# Properties predicted by machine learning for possibly hypothetical materials (not calculations)

With ML-r2SCAN+U and HSE06, we obtain for CuRe₂(NH₃)₄O₈ in C2/c an electronic permittivity of 2.83.